Estimated by a model fitted to DFT

Ce (001) in contact with YPO4 (100) was studied in ML-r2SCAN+rVV10 (remark: this method failed a lab check: a work of adhesion's change between two substrates), where its separation work equals 1.19 J/m2.

Within ML-r2SCAN+rVV10, the hexagonal Ti2AlC (0001)/monoclinic LaTaO4 (100) interface (remark: this method failed a lab check: work of separation) is found to have an ideal work of separation (W_sep) of 2.11 J/m2.

Within ML-r2SCAN+rVV10, the cubic ScB12 (110)/cubic BaF2 (110) interface (remark: this method failed a lab check: work of separation) is found to have an ideal work of separation (W_sep) of 1.2 J/m2.

Within ML-r2SCAN+rVV10, the hexagonal MoC (11-20)/cubic NiAl (110) interface is found to have an ideal work of separation (W_sep) of 3.35 J/m2.

the cubic Nb3Pt (100)/hexagonal Nb3Te4 (10-10) interface was studied in ML-r2SCAN+rVV10, where its ideal work of separation (W_sep) equals 2.33 J/m2.

Within ML-r2SCAN+rVV10, the hexagonal Re (10-11)/cubic SrCl2 (110) interface (remark: this method failed a lab check: work of separation) is found to have an ideal work of separation (W_sep) of 0.78 J/m2.

the cubic MgAu (110)/orthorhombic Si2N2O (010) interface was studied in ML-r2SCAN+rVV10 (remark: this method failed a lab check: work of separation), where its ideal work of separation (W_sep) equals 1.79 J/m2.

Pm-3m NbRh3(100) on P6/mmm VB2(10-12) was studied in ML-r2SCAN+rVV10, where its ideal work of separation (W_sep) equals 4.86 J/m2.

Within ML-r2SCAN+rVV10, the tetragonal W5Si3 (101)/hexagonal Be (10-11) interface is found to have an ideal work of separation (W_sep) of 3.44 J/m2.

Within ML-r2SCAN+rVV10, the tetragonal TiSb2 (101)/hexagonal Hf (0001) interface is found to have an ideal work of separation (W_sep) of 3.09 J/m2.

Within ML-r2SCAN+rVV10, the cubic Rh (100)/orthorhombic InSbS3 (001) interface (remark: this method failed a lab check: work of separation) is found to have an ideal work of separation (W_sep) of 2.4 J/m2.

Within ML-r2SCAN+rVV10, the cubic TiC (100)/tetragonal CoPt (001) interface is found to have an ideal work of separation (W_sep) of 3.58 J/m2.

Within ML-r2SCAN+rVV10, the cubic TlCl (110)/cubic SrO (100) interface is found to have an ideal work of separation (W_sep) of 0.61 J/m2.

Within ML-r2SCAN+rVV10, Pb (001) in contact with AlF3 (01−12) (remark: this method failed a lab check: a work of adhesion's change between two substrates) is found to have a separation work of 0.25 J/m2.

the orthorhombic InGaN2 (100) [wurtzite (11-20)]/cubic KMgH3 (110) interface was studied in ML-r2SCAN+rVV10, where its ideal work of separation (W_sep) equals 1.38 J/m2.

the hexagonal Ho (10-11)/cubic TmTl (110) interface was studied in ML-r2SCAN+rVV10, where its ideal work of separation (W_sep) equals 2.09 J/m2.

Ce (111) in contact with Sr-terminated SrZrO3 (010) was studied in ML-r2SCAN+rVV10 (remark: this method failed a lab check: a work of adhesion's change between two substrates), where its separation work equals 1.34 J/m2.

Within ML-r2SCAN+rVV10, Ir (001) in contact with LaB6 (111) (remark: this method has passed no lab check, and failed one on pairs that react) is found to have a separation work of 3.62 J/m2.

the hexagonal Ti2GaN (10-10)/tetragonal CoPt (001) interface was studied in ML-r2SCAN+rVV10, where its ideal work of separation (W_sep) equals 2.96 J/m2.

Within ML-r2SCAN+rVV10, the orthorhombic Cu3Al (100)/cubic Mo3Ga (110) interface is found to have an ideal work of separation (W_sep) of 4.26 J/m2.

the orthorhombic Sr3P4 (100)/cubic BeTe (100) interface was studied in ML-r2SCAN+rVV10, where its ideal work of separation (W_sep) equals 1.32 J/m2.

P-6m2 WN(10-10) on Cmcm YGe3(001) was studied in ML-r2SCAN+rVV10, where its ideal work of separation (W_sep) equals 1.36 J/m2.

V(110) on ZnGa2O4(001) (spinel structure) was studied in ML-r2SCAN+rVV10 (remark: this method failed a lab check: a work of adhesion's change between two substrates), where its separation work equals 2.49 J/m2.

P42/mnm ZnF2(100) on I-42d CuAlS2(101) was studied in ML-r2SCAN+rVV10, where its ideal work of separation (W_sep) equals 1.28 J/m2.

Within ML-r2SCAN+rVV10, the orthorhombic LaGaO3 (001)/cubic GaP (110) interface is found to have an ideal work of separation (W_sep) of 1.47 J/m2.

Within ML-r2SCAN+rVV10, the hexagonal LaGa2 (0001)/orthorhombic Co2Si (001) interface is found to have an ideal work of separation (W_sep) of 3.32 J/m2.

the tetragonal CaZnF4 (001)/orthorhombic Sr3GeO (010) interface was studied in ML-r2SCAN+rVV10, where its ideal work of separation (W_sep) equals 1.45 J/m2.

Within ML-r2SCAN+rVV10, the cubic PaIr3 (111)/orthorhombic ScAlN2 (100) [wurtzite (11-20)] interface (remark: this method failed a lab check: work of separation) is found to have an ideal work of separation (W_sep) of 2.85 J/m2.

the tetragonal BaNb4O6 (100)/hexagonal LiPd (10-11) interface was studied in ML-r2SCAN+rVV10, where its ideal work of separation (W_sep) equals 2.39 J/m2.

Within ML-r2SCAN+rVV10, TiAl (101) in contact with NaF (001) (remark: this method failed a lab check: a work of adhesion's change between two substrates) is found to have a separation work of 0.47 J/m2.

Within ML-r2SCAN+rVV10, Au (001) in contact with YF3 (001) (remark: this method failed a lab check: a work of adhesion's change between two substrates) is found to have a separation work of 0.56 J/m2.

Within ML-r2SCAN+rVV10, K (110) in contact with BeO (11−20) (remark: this method failed a lab check: a work of adhesion's change between two substrates) is found to have a separation work of 0.4 J/m2.